Sc3CoC4/gallium arsenide (001) Schottky contact / ML-r2SCAN with HSE06 band edges (remark: this method failed a lab check) / E_c − E_F at the interface 0.38 eV
Ru2Si/boron phosphide (110) Schottky contact / ML-r2SCAN with HSE06 band edges (remark: this method failed a lab check) / E_c − E_F at the interface 1.34 eV
RuSb/silicon (111) Schottky contact / ML-r2SCAN with HSE06 band edges (remark: this method failed a lab check) / E_c − E_F at the interface 0.48 eV
CoGa on AlGaSb2(001) / ML-r2SCAN with HSE06 band edges (remark: this method failed a lab check) / E_c − E_F at the interface 0.50 eV
scandium diboride/indium phosphide (001) Schottky contact / ML-r2SCAN with HSE06 band edges (remark: this method failed a lab check) / E_c − E_F at the interface 0.24 eV
VCoSi/4H-SiC (000-1) Schottky contact / ML-r2SCAN with HSE06 band edges (remark: this method failed a lab check) / E_c − E_F at the interface 1.45 eV
Y3Ge5 on AlN(0001) / ML-r2SCAN with HSE06 band edges (remark: this method failed a lab check) / E_c − E_F at the interface 2.34 eV
YZn/CdZnTe2 (110) Schottky contact / ML-r2SCAN with HSE06 band edges (remark: this method failed a lab check) / E_c − E_F at the interface 0.23 eV
MoRh3/cadmium sulfide (10-10) Schottky contact / ML-r2SCAN with HSE06 band edges (remark: this method failed a lab check) / E_c − E_F at the interface 0.20 eV
La3Se4/germanium (001) Schottky contact / ML-r2SCAN with HSE06 band edges (remark: this method failed a lab check) / E_c − E_F at the interface 0.28 eV
hafnium trialuminide/germanium (111) Schottky contact / ML-r2SCAN with HSE06 band edges (remark: this method failed a lab check) / E_c − E_F at the interface 0.52 eV
Pt2Ga3/aluminum nitride (10-10) Schottky contact / ML-r2SCAN with HSE06 band edges (remark: this method failed a lab check) / E_c − E_F at the interface 2.95 eV
cobalt monoantimonide/AlGaAs2 (110) Schottky contact / ML-r2SCAN with HSE06 band edges (remark: this method failed a lab check) / E_c − E_F at the interface 0.96 eV
Ni3Ge/diamond (110) Schottky contact / ML-r2SCAN with HSE06 band edges (remark: this method failed a lab check) / E_c − E_F at the interface 4.27 eV
ZrGa2 on Si(111), with segregated Sb / ML-r2SCAN with HSE06 band edges (remark: this method failed a lab check) / E_c − E_F at the interface 0.23 eV
tungsten mononitride/AlGaAs2 (110) Schottky contact / ML-r2SCAN with HSE06 band edges (remark: this method failed a lab check) / E_c − E_F at the interface 0.75 eV
PdGa5/silicon (001) Schottky contact / ML-r2SCAN with HSE06 band edges (remark: this method failed a lab check) / E_c − E_F at the interface 0.63 eV
Zr3In on GaN(0001) / ML-r2SCAN with HSE06 band edges (remark: this method failed a lab check) / E_c − E_F at the interface 0.91 eV
LaGe on 4H-SiC(000-1) / ML-r2SCAN with HSE06 band edges (remark: this method failed a lab check) / E_c − E_F at the interface 2.21 eV
erbium/SiGe (001) Schottky contact / ML-r2SCAN with HSE06 band edges (remark: this method failed a lab check; 4f levels left out) / E_c − E_F at the interface 0.21 eV
Gd5Si3/AlGaSb2 (001) Schottky contact / ML-r2SCAN with HSE06 band edges (remark: this method failed a lab check; 4f levels left out) / E_c − E_F at the interface 0.25 eV
tantalum/gallium nitride (000-1) Schottky contact / ML-r2SCAN with HSE06 band edges (remark: this method failed a lab check) / E_c − E_F at the interface 0.70 eV
NbNi3/gallium phosphide (110) Schottky contact / ML-r2SCAN with HSE06 band edges (remark: this method failed a lab check) / E_c − E_F at the interface 1.22 eV
Ag3In on ZnO(0001) / ML-r2SCAN with HSE06 band edges (remark: this method failed a lab check) / E_c − E_F at the interface -0.16 eV